Q: What does ML-r2SCAN+rVV10 give for Pt2Bi2S (P21/m)?
A: The absorption of a small sphere in water (700 to 1350 nm) is 5.25 μm²/μm³.

Task: estimate the ML-r2SCAN result for Al₂Mg₉Sr (I4₁/amd, #141).
Answer: absorption of a small sphere in water (700 to 1350 nm) 2.39 μm²/μm³

Q: What does ML-r2SCAN+rVV10 give for Bi₈Ni₃La₁₄N₈ (P3m1, #156)?
A: The absorption of a small sphere in water (700 to 1350 nm) is 4.02 μm²/μm³.

Task: estimate the ML-r2SCAN result for Sc3PtAu2 (P4/mmm).
Answer: absorption of a small sphere in water (700 to 1350 nm) 6.88 μm²/μm³

Q: What does ML-r2SCAN give for CuPt₃Ca₂Sb₄ (P-4m2, #115)?
A: The absorption of a small sphere in water (700 to 1350 nm) is 7.72 μm²/μm³.

Q: What does ML-r2SCAN give for Sr2Ca4Zr9Rh6 (C2/m)?
A: The absorption of a small sphere in water (700 to 1350 nm) is 6.48 μm²/μm³.

Task: estimate the ML-r2SCAN result for PbTm₃C (Pm-3m, #221).
Answer: absorption of a small sphere in water (700 to 1350 nm) 4.04 μm²/μm³

Task: estimate the ML-r2SCAN result for GaTa₄GeC₂ (P-6m2, #187).
Answer: absorption of a small sphere in water (700 to 1350 nm) 4.92 μm²/μm³

Task: estimate the ML-r2SCAN result for AlIr₅Nb₄ (P4/mmm, #123).
Answer: absorption of a small sphere in water (700 to 1350 nm) 6.96 μm²/μm³

Q: What does ML-r2SCAN give for MnWNb₃ (C2/m, #12)?
A: The absorption of a small sphere in water (700 to 1350 nm) is 3.28 μm²/μm³.

Task: estimate the ML-r2SCAN result for CuCo₃Zr₈ (C222, #21).
Answer: absorption of a small sphere in water (700 to 1350 nm) 3.77 μm²/μm³

Q: What does ML-r2SCAN give for CuInZnZr (P-6m2, #187)?
A: The absorption of a small sphere in water (700 to 1350 nm) is 5.10 μm²/μm³.

Task: estimate the ML-r2SCAN+rVV10 result for SnY₆Si₂Te₃ (C2/m, #12).
Answer: absorption of a small sphere in water (700 to 1350 nm) 6.09 μm²/μm³

Task: estimate the ML-r2SCAN result for PdRu₉Sb₂ (P4/mmm, #123).
Answer: absorption of a small sphere in water (700 to 1350 nm) 2.53 μm²/μm³

Task: estimate the ML-r2SCAN+rVV10 result for ZnRh₃Sr₂ (R-3m, #166).
Answer: absorption of a small sphere in water (700 to 1350 nm) 4.45 μm²/μm³

Task: estimate the ML-r2SCAN result for AgPt₄La₂Sb₃ (P-4m2, #115).
Answer: absorption of a small sphere in water (700 to 1350 nm) 7.37 μm²/μm³

Q: What does ML-r2SCAN give for Ag₅Y₄La₆Sb₅C₅ (Cmmm, #65)?
A: The absorption of a small sphere in water (700 to 1350 nm) is 3.92 μm²/μm³.

Task: estimate the ML-r2SCAN result for AgRhIrLa₂ (P-42m, #111).
Answer: absorption of a small sphere in water (700 to 1350 nm) 5.00 μm²/μm³

Q: What does ML-r2SCAN give for Al₅Ni₆V (Cmmm, #65)?
A: The absorption of a small sphere in water (700 to 1350 nm) is 5.78 μm²/μm³.

Q: What does ML-r2SCAN give for AgRh₃Ti₈ (P4/mmm, #123)?
A: The absorption of a small sphere in water (700 to 1350 nm) is 3.81 μm²/μm³.

Q: What does ML-r2SCAN give for Al₃Pd₄CaSr₂ (P-4m2, #115)?
A: The absorption of a small sphere in water (700 to 1350 nm) is 5.12 μm²/μm³.

Q: What does ML-r2SCAN give for LaZr2Mn (P4mm)?
A: The absorption of a small sphere in water (700 to 1350 nm) is 3.90 μm²/μm³.

Q: What does ML-r2SCAN give for Cr₂TiZr₃Hf₆Te₄ (C222, #21)?
A: The absorption of a small sphere in water (700 to 1350 nm) is 4.98 μm²/μm³.

Q: What does ML-r2SCAN give for Mg2Ti2MnIn2Pt13 (P3m1)?
A: The absorption of a small sphere in water (700 to 1350 nm) is 3.60 μm²/μm³.